Estimates for ideal, clean interfaces

Os(0001)/Ta-terminated TaN(0001) (ε-TaN structure) interface | estimated r²SCAN+rVV10 (remark: this method has passed no lab check, and failed one on pairs that react) | work of separation 6.6 J m⁻²
Rh(001)/TaN-terminated TaN(10−11) (tungsten carbide structure) interface | estimated r²SCAN+rVV10 (remark: this method has passed no lab check, and failed one on pairs that react) | work of separation 4.4 J m⁻²
hexagonal WC(10-11) on an orthorhombic BiNbO₄(010) substrate | estimated r²SCAN+rVV10 (remark: this method failed a lab check: work of separation) | work of separation 1.2 J m⁻²
Pa-3 CuS2(110) on C2/m Pt3Si(10-1) | estimated r²SCAN+rVV10 | work of separation 1.7 J m⁻²
hexagonal Pd₂Si(11-21) on an orthorhombic BaPd(010) substrate | estimated r²SCAN+rVV10 | work of separation 1.8 J m⁻²
cubic Nb₃Sn(111) on a cubic Bi₂Ir₂O₇(111) substrate | estimated r²SCAN+rVV10 | work of separation 3.6 J m⁻²
hexagonal YSi₂(11-20) on a rhombohedral Sb₂TeSe₂(0001) substrate | estimated r²SCAN+rVV10 (remark: this method failed a lab check: work of separation) | work of separation 0.5 J m⁻²
P4/mmm MnPd(001) on F-43m TiPtGe(100) | estimated r²SCAN+rVV10 (remark: this method failed a lab check: work of separation) | work of separation 2.9 J m⁻²
orthorhombic ZrPtGe(001) on a cubic InSb(100) substrate | estimated r²SCAN+rVV10 (remark: this method failed a lab check: work of separation) | work of separation 2 J m⁻²
Pnma Ni2Ge(100) on C2/c SrSiO3(11-1) | estimated r²SCAN+rVV10 (remark: this method failed a lab check: work of separation) | work of separation 0.8 J m⁻²
rhombohedral HgIn(10-14) on an orthorhombic ZnSiN₂(100) substrate | estimated r²SCAN+rVV10 (remark: this method failed a lab check: work of separation) | work of separation 1.4 J m⁻²
TaN(11-20) (P-6m2) on a rhombohedral MnTiO₃(0001) substrate | estimated r²SCAN+rVV10 (remark: this method failed a lab check: work of separation) | work of separation 2.3 J m⁻²